ML estimates for possibly hypothetical materials.

Q: What does ML-r2SCAN give for CsK2AlO3 (C2/m) (at 300 K)?
A: The isotopically pure lattice thermal conductivity is 1.27 W/(m K).

Q: What does ML-r2SCAN+rVV10 give for amorphous Hf68Y22Ta10 oxide (remark: a learned potential made the glass)?
A: The density is 8.51 g/cm³.

Q: What does ML-HSE06+D3 give for BiKF8 (C2/m)?
A: The predicted band gap is 4.11 eV.

Task: estimate the ML-r2SCAN+rVV10 result for TiAl-terminated antiperovskite-structured Ti$_3$AlC(001) covered by Pb(001) (remark: this method failed a lab check).
Answer: work of separation 1.55 J/m²

Q: What does ML-r2SCAN give for the (001) facet of LiRh$_2$Sn (Pmmn, no. 59)?
A: The surface energy is 1.41 J/m².

Q: What does ML-r2SCAN+rVV10 give for amorphous Si77Sn23 oxide (remark: a learned potential made the glass)?
A: The density is 3.06 g/cm³.

Task: estimate the ML-HSE06 result for a-SrSiAlO$_x$ (Sr:Si:Al = 36:35:29) (remark: a learned potential made the glass).
Answer: predicted gap with tail states 5.27 eV

Task: estimate the ML-r2SCAN+rVV10 result for a-Si-B-Y-Al-O-N (cation ratio Si:B:Y:Al = 44:29:13:14, N/(N+O) = 0.05) (remark: a learned potential made the glass).
Answer: formation energy -2.88 eV/atom

Task: estimate the ML-HSE06 result for the (0001) facet of VF$_2$ (P$\bar{3}$m1, no. 164) (from the bulk band edges).
Answer: ionization potential 5.45 eV

Task: estimate the ML-r2SCAN result for the Lu$_3$Au/a-Al$_2$O$_3$ interface (remark: a learned potential made the glass; this method failed a lab check).
Answer: effective work function 3.40 eV

Task: estimate the ML-r2SCAN result for W–Ta–B amorphous alloy (76 at.% W, 7 at.% Ta and 17 at.% B) (remark: a learned potential made the glass).
Answer: formation energy 0.21 eV/atom

Task: estimate the ML-r2SCAN on a learned potential's paths result for Co migration by the interstitial mechanism in YZrCo2Zn (Imm2) (path: the easiest).
Answer: migration barrier 0.53 eV